At the ML-r²SCAN+rVV10 level, bilayer CuI (remark: this method failed a lab check) shows a work of separation of 0.255 J/m2.